Neural-network predictions for real and hypothetical materials:

## niobium(110)–valentinite-type antimony trioxide (100) interface
ML-r²SCAN+rVV10 with HSE06 band edges results
barrier height Φ_Bn: 1.0 eV

## amorphous Zr47La46Ta7 oxide
ML-r²SCAN+rVV10 results
remark: a learned potential made the glass
formation energy per atom (E_form): -3.7 eV/atom